compound	space group	system	theory	VBM depth below vacuum [eV]
C16H12MnN2O4	P-1	(010) surface, from the bulk band edges	ML-HSE06	5.34